Q: What does ML-r²SCAN give for Sc₂NiRu (P4/mmm)?
A: The elastic stiffness C13 is 79 GPa.

Q: What does ML-HSE give for Pt_Cu in Cu₂HgGeSeS₃ (Cm) (remark: further charges may be stable)?
A: The charge-state transition level (+1/0) under the CBM is 0.19 eV.